Machine-learning estimates, not calculations

According to ML-DFT-HSE06, the La-As pair (La_Hf–As_Zr) in ZrHfO4 (space group Pc) (ordered arrangement of the alloy atoms) has a pair binding energy (As_Zr′′′ + La_Hf′ ⇌ (As_Zr–La_Hf)′′′′, positive means attraction) of 0.02 eV.
At the ML-DFT-HSE06 level, the Li-Fe pair (Li_Al–Fe_Al) in w-AlN shows a pair binding energy (Fe_Al′ + Li_Al′′ ⇌ (Fe_Al–Li_Al)′′′, positive means attraction) of -1.01 eV.
According to estimated DFT-HSE06, the Mn-Ge pair (Mn_In–Ge_In) in bixbyite In2O3 has a pair binding energy (neutral defects, positive means attraction) of 0.01 eV.
According to ML-estimated DFT-HSE06, the N-Ag pair (N_i–Ag_Ga) in wurtzite GaN has a pair binding energy (Ag_Ga^{×} + N_i^{••} ⇌ (Ag_Ga–N_i)^{••}, positive means attraction) of 2.07 eV.
At the surrogate DFT-HSE06 level, the Zn-Cl pair (Zn_i–Cl_i) in zincite (ZnO) shows a pair binding energy (neutral defects, positive means attraction) of -0.12 eV.
According to estimated DFT-HSE06, the Ni-Hf pair (Ni_i–Hf_Al) in α-Al2O3 (space group R-3c) has a pair binding energy (Hf_Al′ + Ni_i^{×} ⇌ (Hf_Al–Ni_i)′, positive means attraction) of 1.44 eV.
At the estimated DFT-HSE06 level, Mg on Ge's site next to Nb on Ge's site in alpha-quartz GeO2 (space group P3121) shows a pair binding energy (neutral defects, positive means attraction) of 3.55 eV.
According to ML-estimated DFT-HSE06, the Zn-In pair (Zn_Zr–In_Zr) in monoclinic ZrO2 has a pair binding energy (neutral defects, positive means attraction) of 0.99 eV.